Machine-learning estimates, not calculations

ML-r2SCAN+rVV10 predicts that PbS(100) (Fm-3m) deposited on VFeSb(100) (F-43m) has a work of separation of 1.88 J/m².
ML-r2SCAN+rVV10 predicts that TaRu(110) (P4/mmm) deposited on ScB2(11-20) (P6/mmm) has a work of separation of 4.78 J/m².
ML-r2SCAN+rVV10 gives R-3m Ti8C5(01-12) on Fm-3m Au(100) a work of separation of 2.83 J/m².
ML-r2SCAN+rVV10 predicts that the OsB2(110)–Co(0001) interface (remark: this method has passed no lab check, and failed one on pairs that react) has a work of separation of 3.93 J/m².
ML-r2SCAN+rVV10 predicts that Ti2AlC(0001) (P63/mmc) deposited on Be(10-10) (P63/mmc) has a work of separation of 4.33 J/m².
ML-r2SCAN+rVV10 predicts that R-3m Y2C(10-14) on F-43m GaP(110) (remark: this method failed a lab check: work of separation) has a work of separation of 1.67 J/m².
ML-r2SCAN+rVV10 predicts that Ir(111) on CaTiO3(001) (orthorhombic perovskite structure) (remark: this method failed a lab check: a work of adhesion's change between two substrates) has a work of separation of 1.16 J/m².
ML-r2SCAN+rVV10 gives ThIr5(10-10) (P6/mmm) deposited on HfZrO4(001) (P-1) [baddeleyite (001)] (remark: this method failed a lab check: work of separation) a work of separation of 2.37 J/m².
ML-r2SCAN+rVV10 gives P-3m1 TiSe2(0001) on R-3m KHoS2(0001) (remark: this method failed a lab check: work of separation) a work of separation of 0.31 J/m².
ML-r2SCAN+rVV10 gives Pm-3m BaZrO3(110) on P3121 B2O3(01-11) a work of separation of 1.03 J/m².
ML-r2SCAN+rVV10 predicts that HfSi(210) (Pnma) deposited on Cr3C2(001) (Pnma) has a work of separation of 3.73 J/m².
ML-r2SCAN+rVV10 gives I41/amd Mo2N(001) on I4/mmm Ca4Bi2O(001) (remark: this method failed a lab check: work of separation) a work of separation of 1.17 J/m².
ML-r2SCAN+rVV10 predicts that BaNiF6(11-20) (R-3m) deposited on Th2N2Te(101) (I4/mmm) has a work of separation of 1.91 J/m².
ML-r2SCAN+rVV10 predicts that the YTaO4(010)–Ce(111) interface (remark: this method failed a lab check: a work of adhesion's change between two substrates) has a work of separation of 1.33 J/m².
ML-r2SCAN+rVV10 gives LaPd3(111) (Pm-3m) deposited on SrMg(100) (Pm-3m) a work of separation of 2.03 J/m².
ML-r2SCAN+rVV10 predicts that HfTe5(010) (Cmcm) deposited on GaP(111)B (F-43m) (remark: this method failed a lab check: work of separation) has a work of separation of 0.33 J/m².
ML-r2SCAN+rVV10 predicts that Au(100) (Fm-3m) deposited on BaPd(111) (Cmcm) has a work of separation of 2 J/m².
ML-r2SCAN+rVV10 predicts that Fd-3m ZrMo2(111) on C2/c Nb2O5(100) (remark: this method failed a lab check: work of separation) has a work of separation of 3.7 J/m².
ML-r2SCAN+rVV10 predicts that CoSi2(111) (Fm-3m) deposited on MoP(0001) (P-6m2) has a work of separation of 4.68 J/m².
ML-r2SCAN+rVV10 predicts that Pm-3m Sc3InN(110) on Fm-3m Pb(110) has a work of separation of 1.69 J/m².
ML-r2SCAN+rVV10 predicts that PdCu3(110) (Pm-3m) deposited on YTaO4(001) (P2/c) (remark: this method failed a lab check: work of separation) has a work of separation of 1.16 J/m².
ML-r2SCAN+rVV10 predicts that Nb5Se4(100) (I4/m) deposited on IrF3(01-12) (R-3c) (remark: this method failed a lab check: work of separation) has a work of separation of 1.32 J/m².
ML-r2SCAN+rVV10 predicts that NaI(110) (Fm-3m) deposited on RuSi(110) (P213) has a work of separation of 0.75 J/m².
ML-r2SCAN+rVV10 predicts that the Mo2N(100)–Sc(0001) interface (remark: this method has passed no lab check, and failed one on pairs that react) has a work of separation of 3.89 J/m².